rhombohedral zirconium gallium germanide Zr2GaGe3 (space group R-3m, rhombohedral) was studied in ML-DFT (r2SCAN), where its transverse speed of sound equals 3.31 km s⁻¹.

Ti3MnC2 (space group P63/mmc) was studied in ML-DFT (r2SCAN), where its transverse speed of sound equals 4.51 km s⁻¹.

Hf4PC2S (space group P-6m2) was studied in ML-DFT (r2SCAN), where its transverse speed of sound equals 3.48 km s⁻¹.

MgRhO3 (space group Cmcm) was studied in ML-DFT (r2SCAN), where its transverse speed of sound equals 3.65 km s⁻¹.

Within ML-r2SCAN+U, tetragonal magnesium iron oxide Mg3Fe2O6 (space group I4/mmm, tetragonal) is found to have a transverse speed of sound of 4.27 km s⁻¹.

tetragonal calcium iron palladium silicide Ca2FePd3Si4 (space group P-4m2, tetragonal) was studied in ML-DFT (r2SCAN), where its transverse speed of sound equals 2.79 km s⁻¹.

Within ML-r2SCAN+rVV10, monoclinic P16H10 (space group P21/c, monoclinic) is found to have a transverse speed of sound of 1.90 km s⁻¹.

CsH (space group Fm-3m) was studied in ML-r2SCAN+rVV10, where its transverse speed of sound equals 1.43 km s⁻¹.